Estimated by a model fitted to DFT

{"compound": "PtGe(001) [Pnma] on top of SiSe2(010) [Ibam]", "method": "ML-r2SCAN+rVV10", "remark": "this method failed a lab check: work of separation", "work of separation [J/m²]": 0.35}
{"compound": "I4/m Ba2CaWO6(101) on R-3m RbErO2(0001)", "method": "ML-r2SCAN+rVV10", "work of separation [J/m²]": 0.93}
{"compound": "AuSn(10-11) [P6_3/mmc] on top of Co2MnSn(110) [Fm-3m]", "method": "ML-r2SCAN+rVV10", "work of separation [J/m²]": 2.13}
{"compound": "CoAl(110) [Pm-3m] on top of ZnS(110) [F-43m]", "method": "ML-r2SCAN+rVV10", "remark": "this method failed a lab check: work of separation", "work of separation [J/m²]": 1.31}
{"compound": "P63/mmc WSe2(0001) on R-3m CuAlO2(11-20)", "method": "ML-r2SCAN+rVV10", "work of separation [J/m²]": 0.44}
{"compound": "Hf(0001)/LiNbO3(11−20)", "method": "ML-r2SCAN+rVV10", "remark": "this method failed a lab check: a work of adhesion's change between two substrates", "work of separation [J/m²]": 2.78}
{"compound": "In(001) [I4/mmm] on top of MoC(11-20) [P-6m2]", "method": "ML-r2SCAN+rVV10", "work of separation [J/m²]": 2.27}
{"compound": "RbCaF3(100) [Pm-3m] on top of SiC(110) [F-43m]", "method": "ML-r2SCAN+rVV10", "work of separation [J/m²]": 1.46}
{"compound": "NiAs(10-11) [P6_3/mmc] on top of YSi(010) [Cmcm]", "method": "ML-r2SCAN+rVV10", "work of separation [J/m²]": 2.81}
{"compound": "ScRh3(111) [Pm-3m] on top of Cu(111) [Fm-3m]", "method": "ML-r2SCAN+rVV10", "work of separation [J/m²]": 3.57}
{"compound": "TiN(100) [Fm-3m] on top of Pd2Ge(10-10) [P-62m]", "method": "ML-r2SCAN+rVV10", "work of separation [J/m²]": 1.93}
{"compound": "Ga(100) [Cmce] on top of TiO2(100) [P4_2/mnm]", "method": "ML-r2SCAN+rVV10", "remark": "this method failed a lab check: work of separation", "work of separation [J/m²]": 0.55}
{"compound": "C(111) [Fd-3m] on top of PbTe(111) [Fm-3m]", "method": "ML-r2SCAN+rVV10", "work of separation [J/m²]": 1.28}
{"compound": "FePt(001) [P4/mmm] on top of W(110) [Im-3m]", "method": "ML-r2SCAN+rVV10", "work of separation [J/m²]": 5.71}
{"compound": "I4/mcm Ta5Si3(101) on Pmn21 WTe2(001)", "method": "ML-r2SCAN+rVV10", "work of separation [J/m²]": 1.5}
{"compound": "NbB(001) [Cmcm] on top of AuSn(10-11) [P6_3/mmc]", "method": "ML-r2SCAN+rVV10", "work of separation [J/m²]": 2.64}